Calculated results with some random noise added

Calculations on H interstitial, q = -1 in bixbyite Sc2O3 with approximate r2SCAN yield a migration barrier (in all three dimensions) of 1.29 eV.